| Formula | Symmetry | Method | Remark | Result |
|---|---|---|---|---|
| Pt4Ga11Al | I4/mmm | ML-GGA-PBEsol | - | shear modulus 27.3 GPa |
| interface of Ga0.5In0.5As with Ge0.0625Si0.9375 (substrate: Si(001)) | - | ML-HSE06 + spin-orbit coupling | this method failed a lab check | hole barrier from the first layer into the second 0.62 eV |